These calculated values have been blurred a little, so none is exact.

We report the approximate HSE transition level above valence band (+1/-1) for a Si atom occupying a B lattice site (SiB) in BN (F-43m, No. 216) as 6.5 eV.
With exchange and correlation described by approximate r²SCAN, the transition level above valence band (+4/+3) for a N atom occupying an O lattice site (NO) in bixbyite In2O3 is about -0.04 eV.
The approximate HSE data give the transition level above valence band (0/-1) for a Zr atom occupying a Ga lattice site adjacent to a Li atom occupying a Ga lattice site (ZrGa–LiGa) in β-Ga2O3 (C2/m, No. 12) as about 0.75 eV.
In the approximate HSE description of a vacancy of Be next to a vacancy of O in wurtzite BeO (P63mc), the transition level above valence band (-1/-2) is about 5.29 eV.
With exchange and correlation described by approximate HSE, the transition level above valence band (0/-1) for a Se atom occupying a S lattice site adjacent to a N atom occupying a S lattice site (SeS–NS) in 2H-MoS2 (remark: N_S–Se_S(-1) has its parts in two layers) is 0.09 eV.
The table lists the approximate r²SCAN transition level above valence band (+5/+3) for C on O's site next to Mg on Al's site in alpha-Al2O3 (R-3c) (remark: C_O–Mg_Al(+5) may not be converged; the host may rearrange around C_O–Mg_Al(+3)) as about 0.9 eV.
Property: transition level above valence band (+1/0); system: S on C's site next to vanadium (V, which isn't a vacancy) on Si's site in 4H-SiC (P63mc); approximate HSE value: about 2.68 eV.
Estimated transition level above valence band (+2/+1) for an O interstitial adjacent to a H interstitial (O_{i}–H_{i}) in monoclinic ZrO2 (P21/c, No. 14) (approximate r²SCAN): -0.07 eV.
Here the transition level above valence band (0/-1) for a substitutional Zn dopant adjacent to a substitutional B dopant (ZnSi–BSi) in c-Si is given by approximate r²SCAN as about 0.15 eV.
Note on a N vacancy defect adjacent to a C atom occupying a B lattice site (VN–CB) in cubic BN (remark: C_B–v_N can rearrange into a lower defect): transition level above valence band (+2/+1) with approximate PBE0 is about 3.53 eV.
